Predictions of a model fitted to DFT.

ML-r2SCAN with HSE06 band edges predicts that a Gd atom occupying a Ba lattice site in Ba$_3$As$_2$S$_6$ (R3c, No. 161) (in the growth that favours it most) (remark: further charges may be stable) has a formation energy with Fermi level in mid gap of 1.02 eV.
ML-r2SCAN with HSE06 band edges gives a Zr atom occupying an Y lattice site in VYO$_4$ (Cmcm, No. 63) (in the growth that favours it most) (remark: further charges may be stable) a formation energy with Fermi level in mid gap of -0.34 eV.
an ML model of the study of a defect (r2SCAN, against HSE06's band edges) gives interstitial Hg in CdSe (F-43m) (remark: further charges may be stable) a defect's formation energy in mid-gap, under the growth that favours it of 1.11 eV.
ML-r2SCAN with HSE06 band edges predicts that a H interstitial in cubic NiO (in the growth that favours it most) (remark: further charges may be stable) has a formation energy with Fermi level in mid gap of 2.49 eV.
an ML model of the study of a defect (r2SCAN, against HSE06's band edges) gives a Mg interstitial in SnZnTeO$_6$ (P321, No. 150) (remark: further charges may be stable) a defect's formation energy in mid-gap, under the growth that favours it of -0.04 eV.
ML-r2SCAN with HSE06 band edges predicts that a S monovacancy in CuYTeS (P2$_1$/c, No. 14) (in the growth that favours it most) (remark: further charges may be stable) has a formation energy with Fermi level in mid gap of 2.44 eV.
ML-r2SCAN+rVV10 with HSE06 band edges gives a Ne interstitial in Cs$_3$AsTe$_3$ (Pca2$_1$, No. 29) (in the growth that favours it most) (remark: further charges may be stable) a formation energy with Fermi level in mid gap of 0.92 eV.
ML-r2SCAN with HSE06 band edges gives a Pm atom occupying a Ca lattice site in ZnCa$_3$O$_4$ (Pmmm, No. 47) (in the growth that favours it most) (remark: further charges may be stable) a formation energy with Fermi level in mid gap of -0.42 eV.
ML-r2SCAN with HSE06 band edges gives a Sb atom occupying a Ge lattice site in Ga$_2$MgGeN$_4$ (I$\bar{4}$2m, No. 121) (in the growth that favours it most) (remark: further charges may be stable) a formation energy with Fermi level in mid gap of 1.87 eV.
ML-r2SCAN with HSE06 band edges predicts that a Co-on-Al antisite in AlCo$_3$O$_6$ (Cmc2$_1$, No. 36) (in the growth that favours it most) (remark: further charges may be stable) has a formation energy with Fermi level in mid gap of 0.37 eV.
ML-r2SCAN with HSE06 band edges gives a Sn atom occupying an As lattice site in Ga$_2$CaAs$_2$ (R$\bar{3}$m, No. 166) (in the growth that favours it most) (remark: further charges may be stable) a formation energy with Fermi level in mid gap of 0.18 eV.
ML-r2SCAN with HSE06 band edges gives a F atom occupying an O lattice site in MoRaO$_4$ (I4$_1$/a, No. 88) (in the growth that favours it most) (remark: further charges may be stable) a formation energy with Fermi level in mid gap of 0.41 eV.
ML-r2SCAN with HSE06 band edges predicts that a N atom occupying a S lattice site in Al$_2$Ag$_2$Se$_3$S (C2, No. 5) (in the growth that favours it most) (remark: further charges may be stable) has a formation energy with Fermi level in mid gap of 1.97 eV.
ML-r2SCAN with HSE06 band edges predicts that Bi on Sn's site in Ba3Sn2 (P43212) (in the growth that favours it most) (remark: further charges may be stable) has a formation energy with Fermi level in mid gap of 0.46 eV.
ML-r2SCAN with HSE06 band edges predicts that a N atom occupying a Se lattice site in Al$_2$Se$_3$ (Cc, No. 9) (in the growth that favours it most) (remark: further charges may be stable) has a formation energy with Fermi level in mid gap of 0.94 eV.
ML-r2SCAN with HSE06 band edges gives O on P's site in MnP4 (Cc) (in the growth that favours it most) (remark: further charges may be stable) a formation energy with Fermi level in mid gap of 2.70 eV.
an ML model of the study of a defect (r2SCAN+rVV10, against HSE06's band edges) predicts that a N atom occupying an O lattice site in TiAs$_{12}$O$_{20}$ (I23, No. 197) (remark: further charges may be stable) has a defect's formation energy in mid-gap, under the growth that favours it of 2.23 eV.
ML-r2SCAN with HSE06 band edges predicts that the B self-interstitial in TeB$_4$O$_7$ (Pmn2$_1$, No. 31) (in the growth that favours it most) (remark: further charges may be stable) has a formation energy with Fermi level in mid gap of 5.36 eV.
ML-r2SCAN+rVV10 with HSE06 band edges gives a Si atom occupying a vanadium lattice site in VCu$_3$Te$_4$ (P$\bar{4}$3m, No. 215) (in the growth that favours it most) (remark: further charges may be stable) a formation energy with Fermi level in mid gap of 0.85 eV.
ML-r2SCAN+rVV10 with HSE06 band edges gives a Mg atom occupying an In lattice site in GaInAg$_2$Te$_4$ (I$\bar{4}$, No. 82) (in the growth that favours it most) (remark: further charges may be stable) a formation energy with Fermi level in mid gap of 0.16 eV.
ML-r2SCAN with HSE06 band edges gives a S-on-Se antisite in Be$_2$SeS (P$\bar{4}$m2, No. 115) (in the growth that favours it most) (remark: further charges may be stable) a formation energy with Fermi level in mid gap of -0.02 eV.
ML-r2SCAN with HSE06 band edges gives an Y-on-Ga antisite in Ga$_7$YN$_8$ (Cm, No. 8) (in the growth that favours it most) (remark: further charges may be stable) a formation energy with Fermi level in mid gap of 0.80 eV.
ML-r2SCAN with HSE06 band edges predicts that a Mg atom occupying an Y lattice site in X1 phase Y$_2$SiO$_5$ (in the growth that favours it most) (remark: further charges may be stable) has a formation energy with Fermi level in mid gap of 0.06 eV.
ML-r2SCAN+rVV10 with HSE06 band edges predicts that Mg vacancy in Ca2MgBi2 (Cmc21) (in the growth that favours it most) (remark: further charges may be stable) has a formation energy with Fermi level in mid gap of 0.70 eV.